Neural-network predictions for real and hypothetical materials:

PdMoF6 (R-3, no. 148) by ML-HSE06 → ion-clamped dielectric constant 3.09
WO3(−101) covered by Pb(111) by ML-r²SCAN+rVV10 with HSE06 band edges → Schottky barrier Φ_n 0.08 eV
Mo3LiCsO10 (Pnma, no. 62) by ML-r²SCANh → ΔH_f -2.18 eV per atom
P6/mmm TaB2(10-11) on C2/m AlNbO4(001) by ML-r²SCAN+rVV10 with HSE06 band edges (remark: this method failed a lab check) → Schottky barrier Φ_n 0.66 eV
PaAgSb2Se6 (Cc, no. 9) by ML-HSEsol (remark: without LO-TO splitting) → highest Γ-point phonon frequency 233 cm^-1
CdCu2GeSe2S2 (Fmm2, no. 42), niobium replacing cadmium (Nb_Cd) by ML-DD-RSH-CAM (remark: further charges may be stable) → (0/1+) CTL above the VBM 1.26 eV
Ti9Ga2Ni4O25 (P21, no. 4) by ML-r²SCAN+U → ΔH_f -2.77 eV per atom
GaSb/GaSb0.625As0.375 heterostructure, coherently strained to (001)-oriented InP by ML-HSE06+SOC (remark: this method failed a lab check) → ΔE_c (second layer relative to the first layer) -0.34 eV
Ag2HgSnTe4 (I-4), In on Sn's site by ML-DD-RSH-CAM (remark: further charges may be stable) → (1-/0) CTL above the VBM 0.00 eV
face-centered cubic Al, Sn at infinite dilution by ML-r2SCAN → solution energy E_sol (elemental solute reference) 1.14 eV
GaCd2AsS2(010) (Cmc21, no. 36) by ML-r²SCAN+rVV10 → ionisation energy 5.65 eV
SnBa3O4 (Pmn21, no. 31), hydrogen in an interstitial position (H_i) by an ML model of the study of a defect (r²SCAN, against HSE06's band edges) (remark: further charges may be stable) → formation energy of the defect with the Fermi level at mid-gap, under growth conditions that favour it 0.68 eV
V2K2Rb2O7(001) (C2/m, no. 12) by ML-r2SCAN → ionisation energy 5.50 eV
Ca5Sb3 deposited on ZnO(10-10) by ML-r2SCAN → interfacial energy γ -1.75 J m-2
NbLi2Cl8 (C2/m, no. 12) by ML-r²SCAN+rVV10 → ΔH_f -1.57 eV per atom
CuAl3As2Se2 (P-4m2), interstitial C, in the growth that favours it most by ML-r²SCAN with HSE06 band edges (remark: further charges may be stable) → formation energy (E_F = E_g/2) 3.93 eV
a-Si0.72Al0.18La0.1Ox by an ML model of a learned potential → volumetric mass density 2.69 g/cm3
BiMgO5As (P21/c, no. 14) by ML-HSE06 → ion-clamped dielectric constant 3.58
SiGeB2Ru3 (Cmmm, no. 65) by ML-r2SCAN → resistivity ρ at 300 K 25.8 micro-ohm cm
GaP0.25Sb0.75/InAs on GaAs(001) by ML-HSE06+SOC (remark: this method failed a lab check) → ΔE_v (first layer relative to the second layer) 0.47 eV
C15H12Ag2Fe4O6S (P-1, no. 2) by ML-r²SCAN+rVV10 → effective mass of electrons 11.7 m0
BL NbNi2Te2 by ML-r²SCAN+rVV10 (remark: this method failed a lab check) → reversible work of separation per unit interface area 0.376 J m-2
amorphous Si71Sc15Mg14 oxide by ML-r2SCAN (remark: a learned potential made the glass) → formation energy per atom (ΔE_f) -3.01 eV per atom
a-SnGeWOx (Sn:Ge:W = 83:9:8) by ML-r²SCAN+rVV10 (remark: a learned potential made the glass) → elastic modulus (E) 113 GPa
PbZr0.5Sn0.5O3/SrSn0.75Ti0.25O3 on Ba0.5Ca0.5Zr0.75Ti0.25O3(001) by an ML model of a dielectric-dependent hybrid+SOC (remark: this method failed a lab check) → ΔE_c (second layer relative to the first layer) 0.71 eV
AuBiSb(100) (C2/m, no. 12) by an ML model of the study of adsorption in HSE06+D4 (starting from r²SCAN+rVV10's structures) → energy of adsorption of hydrogen from D4-corrected HSE06 0.30 eV
MgS0.875Se0.125/Si0.3125Ge0.6875 on GaAs(110) by ML-HSE06+SOC (remark: this method failed a lab check) → ΔE_c (second layer relative to the first layer) -0.46 eV
InP0.5As0.5/Ge heterostructure, coherently strained to (110)-oriented Ge0.875Sn0.125 by ML-HSE06+SOC (remark: this method failed a lab check) → ΔE_c (second layer relative to the first layer) 0.03 eV
CrIB2O6 (R-3, no. 148) by ML-r²SCAN+U → estimated bandgap energy 1.53 eV
SrNiF5 (P212121), at 300 K by ML-r²SCAN+U → lattice thermal conductivity κ_pure of isotopically pure material 1.48 W/m·K
NbY6SbO14 (Cmcm, no. 63), carriers: both by ML-HSE06 with spin-orbit coupling where it matters, averaged at 300 K, over all directions → avg. m_h* at the HSE06 level 1.96 m0
Pt2Zr (P6/mmm, no. 191) by ML-r2SCAN → ω_p 5.49 eV